Compound; Space group; Method; IP [eV]
Cu2Zn2BaS2Cl2(100) surface; I-4m2; ML-r2SCAN meta-GGA; 4.28